compound & symmetry & functional & elastic stiffness constant C$_{13}$ [GPa] \\
\hline
PdRa$_{8}$N$_{2}$ & C2/m, no. 12 & ML-r2SCAN+rVV10 & 5 \\